Calculated results with some random noise added

crystal  symmetry  system  method  remark  result
4H-carborundum  -  complex formed by vanadium at the silicon position and a native carbon interstitial  approximate hybrid DFT (HSE06)  -  (+3/+2) triple donor level above the valence band 0.95 eV
A-type La2O3  -  complex of an Al_La substitution and a vacant La site  approximate HSE06  the host may rearrange around Al_La–v_La(-1); Al_La–v_La can rearrange into a lower defect  transition level above valence band (-1/-3) 1.45 eV
α-Ge  -  In in place of one Ge atom next to N in place of one Ge atom  approximate HSE06  -  ε(0/-1) above the valence band maximum 0.19 eV
rhombohedral LaAlO3  -  nearest-neighbour configuration of the Sr_La substitutional defect and N on the O sublattice  approximate HSE06  the host may rearrange around N_O–Sr_La(+1)  transition level above valence band (+1/-1) 1.16 eV
silicon  -  Au_Si-H_i pair  approximate HSE06  at or just beyond a band edge in HSE06  transition level above valence band (+2/+1) -0.56 eV
monoclinic Ga2O3  -  Fe at a site normally held by Ga immediately neighbouring one Mg atom in place of a host Ga atom  approximate HSE06  -  ε(+1/0) − E_V 0.37 eV
α-Al2O3  -  C on Al's site next to Y on Al's site  approximate HSE06  -  +1/0 thermodynamic level (from VBM) 4.8 eV
wurtzite AlN  P63mc  Ca on Al's site next to Mg on Al's site  approximate HSE06  -  ε(0/-1) referenced to the valence band edge 1.12 eV
m-ZrO2  -  nearest-neighbour pair of a single C atom replacing O and one Ca atom in place of a host Zr atom  approximate HSE06  the host may rearrange around C_O–Ca_Zr(+2)  transition level above valence band (+4/+2) 2.86 eV
β-Si3N4  P63/m  V_N-V_Si pair  approximate HSE06  v_N–v_Si(-4) may not be converged; at or just beyond a band edge in HSE06  (-3/-4) level measured from the valence band maximum 6.09 eV
monoclinic HfO2  -  C on O's site next to Ti on Hf's site  approximate HSE06  some electrons of C_O–Ti_Hf(-3) may be the host's own  -2/-3 charge-state transition energy above the VBM 4.74 eV
quartz (SiO2)  P3221  Sn replacing a Si atom paired with a missing O atom  approximate HSE06  the host may rearrange around Sn_Si–v_O(-2)  (-1/-2) level measured from the valence band maximum 7.23 eV